ML-RPBE predicts that a MgCr<sub>2</sub>Al<sub>4</sub>(301) slab (space group I4/mmm, No. 139) has a hydrogen adsorption energy calculated with the RPBE functional of -0.33 eV.
ML-r2SCAN meta-GGA predicts that a CsPbAsSe<sub>3</sub>(110) slab (space group P2<sub>1</sub>3, No. 198) has a COOH adsorption energy (r2SCAN) of 0.01 eV.
ML-r2SCAN meta-GGA predicts that a ZrSn(010) slab (space group Cmcm, No. 63) has a H adsorption energy (r2SCAN) of -0.10 eV.
an ML model of the study of adsorption in HSE06 (starting from r2SCAN's structures) gives a Nb<sub>16</sub>CuGe<sub>4</sub>C<sub>8</sub>S<sub>8</sub>(0001) slab (space group R3m, No. 160) an energy of adsorption of NH<sub>3</sub> from the Heyd–Scuseria–Ernzerhof (HSE06) functional of -0.89 eV.
ML-RPBE gives the (001) surface of Ce6Cd4Ge2I3 (space group Pma2) a sulfur adsorption energy calculated with the RPBE functional of -1.87 eV.
ML-RPBE predicts that a Pd<sub>5</sub>Se<sub>2</sub>(100) slab (space group C2/c, No. 15) has a hydrogen adsorption energy calculated with the RPBE functional of -0.06 eV.
an ML model of the study of adsorption in HSE06 (starting from r2SCAN's structures) gives an ordered Cu<sub>3</sub>Sb<sub>0.5</sub>As<sub>0.5</sub>(110) slab (space group I2<sub>1</sub>3, No. 199) an energy of adsorption of OH from the Heyd–Scuseria–Ernzerhof (HSE06) functional of 0.40 eV.
ML-RPBE predicts that a Ni<sub>21</sub>Al<sub>19</sub>(001) slab (space group P1, No. 1) has a RPBE E<sub>ad</sub>(CO) of -1.32 eV.
ML-RPBE gives a TiNbCAs(0001) slab (space group P-6m2, No. 187) a hydrogen adsorption energy calculated with the RPBE functional of -0.86 eV.
ML-r2SCAN meta-GGA gives a Sc<sub>10</sub>RuZn<sub>3</sub>(11-23) slab (space group P312, No. 149) a S adsorption energy (r2SCAN) of -3.88 eV.
ML-r2SCAN meta-GGA gives a gamma-nickel(II) orthosilicate(100) slab an O adsorption energy (r2SCAN) of 1.64 eV.
ML-r2SCAN meta-GGA gives a LaFe<sub>2</sub>B<sub>6</sub>(001) slab (space group Immm, No. 71) a CO adsorption energy (r2SCAN) of -2.31 eV.
an ML model of the study of adsorption in HSE06+D4 (starting from r2SCAN+rVV10's structures) predicts that an Y<sub>8</sub>IrZn<sub>2</sub>(31-1) slab (space group C2/m, No. 12) has an energy of adsorption of sulfur from D4-corrected HSE06 of -3.88 eV.
ML-RPBE gives the (20-23) surface of HgAg3 (space group P63/mmc) a RPBE E<sub>ad</sub>(OOH) of 4.11 eV.
an ML model of the study of adsorption in HSE06+D4 (starting from r2SCAN's structures) gives an Ir<sub>2</sub>CoIn<sub>3</sub>(11-2) slab (space group Cm, No. 8) an energy of adsorption of hydrogen from D4-corrected HSE06 of -0.89 eV.
an ML model of the study of adsorption in HSE06 (starting from r2SCAN's structures) predicts that a Ti<sub>4</sub>ZnIn<sub>5</sub>Ga(0001) slab (space group R3, No. 146) has an adsorption energy E<sub>ads</sub> of S at the HSE06 level of -2.14 eV.
an ML model of the study of adsorption in HSE06 (starting from r2SCAN+rVV10's structures) gives a SnVIr(011) slab (space group Amm2, No. 38) an adsorption energy E<sub>ads</sub> of S at the HSE06 level of -2.22 eV.
an ML model of the study of adsorption in HSE06+D4 (starting from r2SCAN's structures) predicts that a HfTi<sub>9</sub>Ga<sub>2</sub>Ru<sub>2</sub>W<sub>2</sub>(10-11) slab (space group R3m, No. 160) has an energy of adsorption of hydrogen from D4-corrected HSE06 of -1.30 eV.
ML-r2SCAN meta-GGA predicts that a MnTi<sub>2</sub>N<sub>3</sub>(001) slab (space group P2<sub>1</sub>/m, No. 11) has a H adsorption energy (r2SCAN) of -0.18 eV.
ML-RPBE gives the (010) surface of Y3CAs (space group Cmcm) a chlorine adsorption energy calculated with the RPBE functional of -2.91 eV.
ML-RPBE predicts that a LaY<sub>7</sub>O<sub>12</sub>(011) slab (space group C2/c, No. 15) has a carbon adsorption energy calculated with the RPBE functional of 4.44 eV.
ML-RPBE predicts that a Ni<sub>3</sub>RuGe<sub>2</sub>(102) slab (space group Pmc2<sub>1</sub>, No. 26) has a hydrogen adsorption energy calculated with the RPBE functional of -0.61 eV.
ML-RPBE gives a HfCrSi(112) slab (space group Pnma, No. 62) an oxygen adsorption energy calculated with the RPBE functional of -2.36 eV.
ML-RPBE gives the (001) surface of HoMn4Fe8 (space group I4/mmm) a nitrogen adsorption energy calculated with the RPBE functional of -1.54 eV.